1. MgNiIr (Imma, no. 74): ML-r²SCAN resistivity–mean free path product along the worst axis 13.8 ×10⁻¹⁶ Ω m²
2. Nb2TaPd (P4/mmm, no. 123): ML-r²SCAN ρλ along the most favorable axis 7.4 ×10⁻¹⁶ Ω m²
3. Na3LaSr2BiAs2 (Amm2, no. 38): ML-r2SCAN+rVV10 shifted to the HSE06 gap n at 589 nm 3.57
4. Zn4AuGa12 (Im-3m, no. 229): ML-r²SCAN longitudinal wave speed c_L 3.68 km s⁻¹
5. Zr4Cu5Si2Ni12C12 (R3m, no. 160): ML-r²SCAN free-carrier plasma energy without interband screening 2.26 eV
6. La9Nb7Co9B2Pd3 (P-1): ML-r²SCAN smallest intraband plasma frequency 1.30 eV
7. Ba17In2Cu7Sb7As4 (Cm, no. 8), Ge_Sb: ML-r2SCAN+rVV10 with HSE06 band edges (remark: further charges may be stable) E_c − ε(-/0) 0.56 eV
8. LiGaMo3S8 (R-3, no. 148), V_S, at the defect's most favorable μ limit: ML-r2SCAN with HSE06 band edges (remark: further charges may be stable) defect formation energy at the valence band maximum (q = +2) 0.83 eV
9. Mg8Sn8Sb8As7P (I212121, no. 24), 300 K: ML-r2SCAN+rVV10 lattice contribution to the thermal diffusivity 4.7 mm²/s
10. Na8VP4 (Fd-3m, no. 227): ML-r²SCAN total density of states (TDOS) at E_F 0.215 per eV per atom
11. CoSi2Hf2Se5 (P-1, no. 2): ML-r2SCAN+rVV10 maximum local magnetic moment 1.34 Bohr magnetons
12. Zr6Ti4Zn5Ag5Pd20 (I-42m, no. 121): ML-r²SCAN spectral extent of optical hyperbolicity 0.000 eV